Approximate values from a learned model for real and hypothetical materials:

We ran ML-r2SCAN on cesium palladium uranium oxide (Cs₂Pd₃UO₆) (Fmmm) and found that its shear modulus is 19 GPa.
When the Ta-Co-Rh-Cu compound TaCoRhCu (Pmmm) is calculated with ML-r2SCAN, the E_f is -0.2 eV per atom.